| Compound | Theory | Shortest distance across [Å] |
|---|---|---|
| Mo (110) with an Y₃Al₅O₁₂ (110) overlayer | ML-r2SCAN+rVV10 | 2.02 |